Machine-learning estimates, not calculations

{"compound": "Rh (111) in contact with B-terminated aluminium diboride-type AlB₂ (0001)", "method": "surrogate r2SCAN+rVV10", "remark": "this method has passed no lab check, and failed one on pairs that react", "work of separation [J/m²]": 4.31}
{"compound": "HfB₂ (0001) on top of Ir (110)", "method": "surrogate r2SCAN+rVV10", "work of separation [J/m²]": 6.83}
{"compound": "ThTe (111) on top of Ta₂N (10-10)", "method": "surrogate r2SCAN+rVV10", "work of separation [J/m²]": 2.99}
{"compound": "Nb₃Te (111) on top of PtSe₂ (0001)", "method": "surrogate r2SCAN+rVV10", "work of separation [J/m²]": 2.28}
{"compound": "Hf (10-10) on top of AgAlSe₂ (110)", "method": "surrogate r2SCAN+rVV10", "remark": "this method failed a lab check: work of separation", "work of separation [J/m²]": 2.36}
{"compound": "YP (100) on top of Rh₂P (110)", "method": "surrogate r2SCAN+rVV10", "work of separation [J/m²]": 1.83}
{"compound": "TmIn₃ (111) on top of RhSi (111)", "method": "surrogate r2SCAN+rVV10", "work of separation [J/m²]": 3}
{"compound": "Pm-3m NbIr3(111) on C2/c Nb2O5(100)", "method": "surrogate r2SCAN+rVV10", "remark": "this method failed a lab check: work of separation", "work of separation [J/m²]": 2.15}
{"compound": "ScNi₂ (110) on top of V (110)", "method": "surrogate r2SCAN+rVV10", "work of separation [J/m²]": 4.69}
{"compound": "IrGe (001) on top of PaN (100)", "method": "surrogate r2SCAN+rVV10", "work of separation [J/m²]": 2.77}
{"compound": "P213 CoSi(110) on P63/mmc Nd(0001)", "method": "surrogate r2SCAN+rVV10", "work of separation [J/m²]": 3.15}
{"compound": "AlTi₄N₃ (0001) on top of Bi₂O₂Te (103)", "method": "surrogate r2SCAN+rVV10", "remark": "this method failed a lab check: work of separation", "work of separation [J/m²]": 3.59}
{"compound": "K (110) in contact with rock salt-type CaO (110)", "method": "surrogate r2SCAN+rVV10", "remark": "this method failed a lab check: a work of adhesion's change between two substrates", "work of separation [J/m²]": 0.63}
{"compound": "R-3m CdCN2(01-12) on Fd-3m MgSc2S4(110)", "method": "surrogate r2SCAN+rVV10", "work of separation [J/m²]": 0.58}
{"compound": "Fm-3m Li2S(110) on P63/mmc BN(0001)", "method": "surrogate r2SCAN+rVV10", "work of separation [J/m²]": 0.23}
{"compound": "VNi₃ (101) on top of SrCl₂ (111)", "method": "surrogate r2SCAN+rVV10", "remark": "this method failed a lab check: work of separation", "work of separation [J/m²]": 0.78}
{"compound": "V (110) in contact with β-NaFeO2-type LiGaO₂ (100)", "method": "surrogate r2SCAN+rVV10", "remark": "this method failed a lab check: a work of adhesion's change between two substrates", "work of separation [J/m²]": 2.8}
{"compound": "trigonal Pr₂O₃ (0001) on top of cubic C (111)", "method": "surrogate r2SCAN+rVV10", "work of separation [J/m²]": 2.23}
{"compound": "Hf₅Te₄ (100) on top of TaRuSb (110)", "method": "surrogate r2SCAN+rVV10", "remark": "this method failed a lab check: work of separation", "work of separation [J/m²]": 1.99}
{"compound": "Ta₂Si (101) on top of V₈N (110)", "method": "surrogate r2SCAN+rVV10", "work of separation [J/m²]": 4.74}
{"compound": "ScPt₃ (100) on top of t-HfO₂ (100)", "method": "surrogate r2SCAN+rVV10", "remark": "this method failed a lab check: work of separation", "work of separation [J/m²]": 1.81}
{"compound": "BaMg₂As₂ (10-11) on top of BeO₂H₂ (001)", "method": "surrogate r2SCAN+rVV10", "work of separation [J/m²]": 0.64}
{"compound": "ThCl₄ (101) on top of BaSiO₃ (001)", "method": "surrogate r2SCAN+rVV10", "work of separation [J/m²]": 0.52}
{"compound": "P63/mmc Cr2AlC(0001) on R-3m Sr3V2O8(0001)", "method": "surrogate r2SCAN+rVV10", "remark": "this method failed a lab check: work of separation", "work of separation [J/m²]": 0.57}